Properties predicted by machine learning for possibly hypothetical materials (not first-principles results).

amorphous Si46Al28Ti26 oxide by ML-r2SCAN+rVV10 (remark: a learned potential made the glass) → modulus of elasticity in tension 82 GPa